Machine-learning estimates for possibly hypothetical materials

When Ca2Mg4Mo2N12Zr3 (Pmn2_1) is calculated with ML-r²SCAN, the mean electron mass is 1.5 m_e.

We ran ML-r²SCAN on a-SiO2/(C,Sn)Ox/a-HfO2 (C:Sn = 50:50 in the interlayer) (remark: a learned potential made the glass; this method failed a lab check; the HfO2 is largely crystalline) and found that its threshold shift is -0.23 V.

We ran ML-r2SCAN+U and HSE06 on AgAs2Mo3O14 (P2_1/m) and found that its static permittivity is 12.

We ran ML-HSE on Cu2LiPSe4 (I-42m) and found that its estimated band gap is 1.8 eV.

When the interface of AlGaN (Al content 68.75%) with InAlN (In content 6.25%) on a (0001) GaN substrate is calculated with ML-HSE06 + SOC (remark: this method failed a lab check), the hole barrier from the first layer into the second is 0.1 eV.

When Pt (111)/La2SiO5 (100) is calculated with ML-r2SCAN+rVV10 (remark: this method failed a lab check), the work of separation is 1.1 J/m².

We ran ML-GGA-PBEsol on the copper indium selenide Cu3In2Se2 (R-3m) and found that its shear modulus is 23 GPa.

When the interface of In0.1875Al0.3125Ga0.5P with InAsP (P content 68.75%) on a (001) GaAs substrate is calculated with ML-HSE06 + SOC (remark: this method failed a lab check), the hole barrier from the first layer into the second is -0.5 eV.

We ran ML-r2SCAN+rVV10 with HSE06 band edges on the orthorhombic Sb2S3 (100)/cubic CdSe (110) heterojunction and found that its valence offset (film less substrate) is -0.1 eV.

When Sr/Ba site exchange in barium strontium tungsten oxide Ba2SrWO6 (C2/m) (charge: 0) is calculated with ML-r²SCAN, the energy to exchange two nearby atoms is 0.7 eV.

We ran ML-r2SCAN+rVV10 on As2P3SSn6 (C2/m) and found that its estimated band gap is 0.0 eV.

We ran ML-r2SCAN, quasi-harmonic to first order on the zirconium rhodium phosphide ZrRhP (P-43m) and found that its mean linear thermal expansion at 300 K by r2SCAN is 7 10⁻⁶/K.

We ran ML-r2SCAN+rVV10 with HSE06 band edges on Fm-3m CrN(100) on F-43m AlSb(110) and found that its valence offset (film less substrate) is -0.6 eV.

We ran ML-r2SCAN+rVV10 on amorphous Ge81Ta19 oxide (remark: a learned potential made the glass) and found that its formation energy is -2.0 eV/atom.

We ran ML-r2SCAN with HSE06 band edges on PtGa2 on SiGe(110) (remark: this method failed a lab check) and found that its electron barrier is 0.8 eV.

When a neutral La vacancy in La3IrGe2 (Pnma) (La-rich) is calculated with ML-r²SCAN, the defect formation energy is 3.2 eV.

When In2Li2S3Te (C2) (calculated at 300 K) is calculated with ML-r2SCAN+rVV10, the isotopically pure lattice thermal conductivity is 5 W/(m K).

We ran ML-r2SCAN+rVV10 with HSE06 band edges on the triclinic HfZrO4 (001) [baddeleyite (001)]/hexagonal WSe2 (0001) heterojunction and found that its valence offset (film less substrate) is -2.9 eV.

We ran ML-HSE on the calcium bismuth sulfide Ca6Bi2S9 (C2) and found that its estimated band gap is 2.3 eV.

We ran ML-r2SCAN+rVV10 on hexagonal TlInS2 (0001) with a tetragonal TiAl3 (112) overlayer (remark: this method failed a lab check) and found that its work of separation is 0.5 J/m².

When Be4N2O3Si (Cmc2_1) is calculated with ML-r2SCAN+U, the estimated band gap is 6.3 eV.

When the rhodium platinum phosphide Rh4Pt5P5 (Aea2) is calculated with ML-HSE, the estimated band gap is 0.0 eV.

When HK3O8S2 (C2/m) is calculated with ML-r²SCAN, the energy of formation is -1.9 eV/atom.

When Ag2I14Re3Se4Tl9 (Pnma) (calculated at 300 K) is calculated with ML-r2SCAN+rVV10, the isotopically pure lattice thermal conductivity is 0.24 W/(m K).